Surrogate-model predictions

{"formula": "film of L12 VRh3(100) on hexagonal Ta3AlC2(0001)", "xc": "ML-predicted r2SCAN+rVV10", "work of separation [J/m²]": 6.04}
{"formula": "film of B2 NdZn(110) on cubic LuRh2(110)", "xc": "ML-predicted r2SCAN+rVV10", "work of separation [J/m²]": 3.44}
{"formula": "F-43m ZnSe(100) on Pm-3m PbTiO3(110)", "xc": "ML-predicted r2SCAN+rVV10", "work of separation [J/m²]": 1.09}
{"formula": "film of tetragonal Mo2B(101) on tetragonal WB(001)", "xc": "ML-predicted r2SCAN+rVV10", "work of separation [J/m²]": 4.7}
{"formula": "film of wurtzite-derived Zn2PN3(100) on hexagonal CuAlO2(11-20)", "xc": "ML-predicted r2SCAN+rVV10", "work of separation [J/m²]": 1.73}
{"formula": "film of tetragonal ZnSiAs2(110) on tetragonal Cu2HgGeS4(110)", "xc": "ML-predicted r2SCAN+rVV10", "work of separation [J/m²]": 0.94}
{"formula": "P42/mnm MoO2(101) on P-62m Pd2Si(11-21)", "xc": "ML-predicted r2SCAN+rVV10", "work of separation [J/m²]": 2.1}
{"formula": "film of tetragonal Mo2N(100) on L12-ordered CuAu3(110)", "xc": "ML-predicted r2SCAN+rVV10", "work of separation [J/m²]": 2.85}
{"formula": "Ce(001)/WO3(−101) interface", "xc": "ML-predicted r2SCAN+rVV10", "remark": "this method failed a lab check: a work of adhesion's change between two substrates", "work of separation [J/m²]": 2.13}
{"formula": "film of rhombohedral SrSn2As2(0001) on orthorhombic Pd3B(010)", "xc": "ML-predicted r2SCAN+rVV10", "work of separation [J/m²]": 1.79}
{"formula": "film of orthorhombic Nb2C(100) on hexagonal Zr(10-10)", "xc": "ML-predicted r2SCAN+rVV10", "work of separation [J/m²]": 5.15}
{"formula": "P63/mcm Y5Si3(0001) on P63/mmc Tc(0001)", "xc": "ML-predicted r2SCAN+rVV10", "work of separation [J/m²]": 3.52}
{"formula": "film of tetragonal TaO2(100) on cubic FeNi3(110)", "xc": "ML-predicted r2SCAN+rVV10", "work of separation [J/m²]": 1.99}
{"formula": "P63/mmc Ti2AlC(0001) on P4/nmm BiOCl(001)", "xc": "ML-predicted r2SCAN+rVV10", "remark": "this method failed a lab check: work of separation", "work of separation [J/m²]": 2}
{"formula": "film of orthorhombic BiNbO4(010) on tetragonal CsAgO(101)", "xc": "ML-predicted r2SCAN+rVV10", "work of separation [J/m²]": 0.85}
{"formula": "Pm-3m PrMg(110) on Fm-3m SrF2(110)", "xc": "ML-predicted r2SCAN+rVV10", "remark": "this method failed a lab check: work of separation", "work of separation [J/m²]": 0.84}